{"compound": "interface of LaAl0.75Lu0.25O3 with KNbO3 on KTaO3(001)", "method": "an ML model of a dielectric-dependent hybrid with spin–orbit coupling", "remark": "this method failed a lab check", "VBM of the first layer relative to the second layer [eV]": 0.1}
{"compound": "interface of K0.5Na0.5NbO3 with BaZr0.5Sn0.5O3 on SrTiO3(001)", "method": "an ML model of a dielectric-dependent hybrid with spin–orbit coupling", "remark": "this method failed a lab check", "VBM of the first layer relative to the second layer [eV]": 0.4}
{"compound": "interface of SrZr0.5Hf0.5O3 with BiYO3 on Ba0.5Pb0.5Sn0.5Ti0.5O3(001)", "method": "an ML model of a dielectric-dependent hybrid with spin–orbit coupling", "remark": "this method failed a lab check", "VBM of the first layer relative to the second layer [eV]": -1.5}
{"compound": "interface of PbSnO3 with Sr0.5Pb0.5TiO3 on PbTiO3(001)", "method": "an ML model of a dielectric-dependent hybrid with spin–orbit coupling", "remark": "this method failed a lab check", "VBM of the first layer relative to the second layer [eV]": -0.5}
{"compound": "interface of β-(Al0.75Ga0.25)2O3 with β-AlGaO3 on β-In0.25Ga1.75O3(−201)", "method": "an ML model of a dielectric-dependent hybrid with spin–orbit coupling", "remark": "this method failed a lab check", "VBM of the first layer relative to the second layer [eV]": -0.2}
{"compound": "interface of NaSbO3 with SrZrO3 on SrTiO3(001)", "method": "an ML model of a dielectric-dependent hybrid with spin–orbit coupling", "remark": "this method failed a lab check", "VBM of the first layer relative to the second layer [eV]": -0.4}
{"compound": "interface of β-(Al0.75Ga0.25)2O3 with β-(Al0.625Ga0.375)2O3 on β-ScGaO3(010)", "method": "an ML model of a dielectric-dependent hybrid with spin–orbit coupling", "remark": "this method failed a lab check", "VBM of the first layer relative to the second layer [eV]": -0.1}
{"compound": "interface of SrHfO3 with Ba0.5Pb0.5SnO3 on NaTaO3(001)", "method": "an ML model of a dielectric-dependent hybrid with spin–orbit coupling", "remark": "this method failed a lab check", "VBM of the first layer relative to the second layer [eV]": -0.5}
{"compound": "β-In0.25Ga1.75O3/β-Al0.75Ga1.25O3 on β-Al1.25Ga0.75O3(001)", "method": "an ML model of a dielectric-dependent hybrid with spin–orbit coupling", "remark": "this method failed a lab check", "VBM of the first layer relative to the second layer [eV]": 0.1}
{"compound": "interface of β-AlIn0.25Ga0.75O3 with β-AlGaO3 on β-In0.25Ga1.75O3(010)", "method": "an ML model of a dielectric-dependent hybrid with spin–orbit coupling", "remark": "this method failed a lab check", "VBM of the first layer relative to the second layer [eV]": -0.1}
{"compound": "interface of β-(Al0.75Ga0.25)2O3 with β-AlIn0.25Ga0.75O3 on β-Al0.5In0.25Ga1.25O3(−201)", "method": "an ML model of a dielectric-dependent hybrid with spin–orbit coupling", "remark": "this method failed a lab check", "VBM of the first layer relative to the second layer [eV]": -0.3}
{"compound": "interface of Ba0.5Sr0.5Ti0.5Ge0.5O3 with Ba0.5Pb0.5HfO3 on SrZr0.75Ge0.25O3(001)", "method": "an ML model of a dielectric-dependent hybrid with spin–orbit coupling", "remark": "this method failed a lab check", "VBM of the first layer relative to the second layer [eV]": -0.4}
{"compound": "interface of BaZr0.5Sn0.5O3 with LaScO3 on LaInO3(001)", "method": "an ML model of a dielectric-dependent hybrid with spin–orbit coupling", "remark": "this method failed a lab check", "VBM of the first layer relative to the second layer [eV]": -0.5}
{"compound": "PbSnO3/BaZrO3 on KTaO3(001)", "method": "an ML model of a dielectric-dependent hybrid with spin–orbit coupling", "remark": "this method failed a lab check", "VBM of the first layer relative to the second layer [eV]": 0.8}
{"compound": "interface of KNbO3 with AgTaO3 on CaTiO3(001)", "method": "an ML model of a dielectric-dependent hybrid with spin–orbit coupling", "remark": "this method failed a lab check", "VBM of the first layer relative to the second layer [eV]": -0.8}
{"compound": "β-Al0.75Ga1.25O3/β-Al0.75In0.25GaO3 on β-Al0.5Ga1.5O3(001)", "method": "an ML model of a dielectric-dependent hybrid with spin–orbit coupling", "remark": "this method failed a lab check", "VBM of the first layer relative to the second layer [eV]": 0.0}